Surrogate-model predictions for real and hypothetical materials (not simulated directly).

crystal & space group & system & functional & remark & result \\
\hline
Ag3SbS4 & Pmn2_1 & point defect H_i & an ML model of the study of a defect (r2SCAN, against HSE06's band edges) & further charges may be stable & defect formation energy at mid-gap under the most favorable growth conditions 1.0 eV \\
SiS2 (silicon disulfide) & I-42d & point defect N_S, growth conditions giving the lowest defect formation energy & ML-r2SCAN with HSE06 band edges & further charges may be stable & defect formation energy with EF halfway between the VBM and CBM 1.6 eV \\
In6TeO12 & R-3 & point defect Eu_In, growth conditions giving the lowest defect formation energy & ML-r2SCAN with HSE06 band edges & further charges may be stable & defect formation energy with EF halfway between the VBM and CBM 0.7 eV \\
orthorhombic scandium molybdate & - & point defect Ce_i & an ML model of the study of a defect (r2SCAN, against HSE06's band edges) & further charges may be stable & defect formation energy at mid-gap under the most favorable growth conditions 0.4 eV \\
InGa3N4 & Cm & Nb on Ga's site & an ML model of the study of a defect (r2SCAN, against HSE06's band edges) & further charges may be stable & defect formation energy at mid-gap under the most favorable growth conditions 0.7 eV \\
LuNbO4 & C2/c & Mg on Lu's site & an ML model of the study of a defect (r2SCAN, against HSE06's band edges) & further charges may be stable & defect formation energy at mid-gap under the most favorable growth conditions 0.6 eV \\
InAs (indium arsenide) & F-43m & point defect S_As, growth conditions giving the lowest defect formation energy & ML-r2SCAN+rVV10 with HSE06 band edges & further charges may be stable & defect formation energy with EF halfway between the VBM and CBM -0.1 eV \\
Ca2Gd4Al7Si3O23N & C2 & point defect N_i, growth conditions giving the lowest defect formation energy & ML-r2SCAN with HSE06 band edges & further charges may be stable & defect formation energy with EF halfway between the VBM and CBM 5.1 eV \\
BaZn21Hg7Te28Se3 & P-1 & point defect Hg_Zn, growth conditions giving the lowest defect formation energy & ML-r2SCAN+rVV10 with HSE06 band edges & further charges may be stable & defect formation energy with EF halfway between the VBM and CBM 0.0 eV \\
CuCd2GaTe4 & I-4 & point defect Ti_Cd & an ML model of the study of a defect (r2SCAN, against HSE06's band edges) & further charges may be stable & defect formation energy at mid-gap under the most favorable growth conditions 1.2 eV \\
AgCuInGaTe4 & I-4 & point defect H_i & an ML model of the study of a defect (r2SCAN+rVV10, against HSE06's band edges) & further charges may be stable & defect formation energy at mid-gap under the most favorable growth conditions 1.9 eV \\
NiHf(BO3)2 & R-3 & point defect Cl_i & an ML model of the study of a defect (r2SCAN, against HSE06's band edges) & further charges may be stable & defect formation energy at mid-gap under the most favorable growth conditions 6.0 eV \\
Bi4Si3O12 & I-43d & interstitial Te & an ML model of the study of a defect (r2SCAN, against HSE06's band edges) & further charges may be stable & defect formation energy at mid-gap under the most favorable growth conditions 3.8 eV \\
Ba3Zr2O7 & I4/mmm & F on O's site, in the growth that favours it most & ML-r2SCAN with HSE06 band edges & further charges may be stable & defect formation energy with EF halfway between the VBM and CBM -1.4 eV \\
Ag2SnTe2S & Cmc2_1 & point defect H_i, growth conditions giving the lowest defect formation energy & ML-r2SCAN+rVV10 with HSE06 band edges & further charges may be stable & defect formation energy with EF halfway between the VBM and CBM 1.3 eV \\
AcMo3W3NO22 & P6_3/mmc & point defect Vac_O, growth conditions giving the lowest defect formation energy & ML-r2SCAN with HSE06 band edges & further charges may be stable & defect formation energy with EF halfway between the VBM and CBM 1.0 eV \\
Cd3BeSe4 & P-43m & point defect H_i, growth conditions giving the lowest defect formation energy & ML-r2SCAN+rVV10 with HSE06 band edges & further charges may be stable & defect formation energy with EF halfway between the VBM and CBM 1.6 eV \\
CaSbF7 & P21/m & Sb on Ca's site, in the growth that favours it most & ML-r2SCAN with HSE06 band edges & further charges may be stable & defect formation energy with EF halfway between the VBM and CBM 0.5 eV \\
Ca3Mg2Cu2As4 & P-3m1 & point defect Ca_Mg, growth conditions giving the lowest defect formation energy & ML-r2SCAN with HSE06 band edges & further charges may be stable & defect formation energy with EF halfway between the VBM and CBM 0.7 eV \\
Cd2TeO5 & Cmcm & point defect N_Te, growth conditions giving the lowest defect formation energy & ML-r2SCAN with HSE06 band edges & further charges may be stable & defect formation energy with EF halfway between the VBM and CBM 5.7 eV \\
GaS (gallium(II) sulfide) & P6_3/mmc & point defect Cl_i & an ML model of the study of a defect (r2SCAN+rVV10, against HSE06's band edges) & further charges may be stable & defect formation energy at mid-gap under the most favorable growth conditions 1.8 eV \\
Ge2MoO6 & Aea2 & point defect Sb_Ge & an ML model of the study of a defect (r2SCAN, against HSE06's band edges) & further charges may be stable & defect formation energy at mid-gap under the most favorable growth conditions 1.1 eV \\
Sr3CaO4 & Pm-3m & interstitial F & an ML model of the study of a defect (r2SCAN, against HSE06's band edges) & further charges may be stable & defect formation energy at mid-gap under the most favorable growth conditions 1.2 eV \\
Sr6CaZr(BO3)6 & R-3 & Ho on Ca's site, in the growth that favours it most & ML-r2SCAN with HSE06 band edges & further charges may be stable & defect formation energy with EF halfway between the VBM and CBM -0.7 eV \\
Nb3SBr7 & P3m1 & point defect H_i & an ML model of the study of a defect (r2SCAN+rVV10, against HSE06's band edges) & further charges may be stable & defect formation energy at mid-gap under the most favorable growth conditions 1.4 eV \\
Sc2Se3 & Fddd & N on Se's site, in the growth that favours it most & ML-r2SCAN with HSE06 band edges & further charges may be stable & defect formation energy with EF halfway between the VBM and CBM 1.4 eV \\
In2SnTe & I-42d & point defect Ni_In & an ML model of the study of a defect (r2SCAN+rVV10, against HSE06's band edges) & further charges may be stable & defect formation energy at mid-gap under the most favorable growth conditions 2.2 eV \\
LiCd2Zn2GaS6 & I-42d & F on S's site & an ML model of the study of a defect (r2SCAN+rVV10, against HSE06's band edges, with one trapped carrier's self-interaction removed) & further charges may be stable & defect formation energy at mid-gap under the most favorable growth conditions 1.1 eV \\
ordered In0.875Al0.125P & F-43m & point defect O_P, growth conditions giving the lowest defect formation energy & ML-r2SCAN+rVV10 with HSE06 band edges & further charges may be stable & defect formation energy with EF halfway between the VBM and CBM 3.0 eV \\
Ag2CdSnSe2S2 & C2 & point defect Cr_Sn & an ML model of the study of a defect (r2SCAN+rVV10, against HSE06's band edges) & further charges may be stable & defect formation energy at mid-gap under the most favorable growth conditions 1.6 eV \\
CdZnSi2P4 & I-4 & interstitial F & an ML model of the study of a defect (r2SCAN, against HSE06's band edges) & further charges may be stable & defect formation energy at mid-gap under the most favorable growth conditions 1.8 eV \\
WS2 (tungsten disulfide) & P6_3/mmc & point defect Co_S, growth conditions giving the lowest defect formation energy & ML-r2SCAN+rVV10 with HSE06 band edges & further charges may be stable & defect formation energy with EF halfway between the VBM and CBM 2.4 eV \\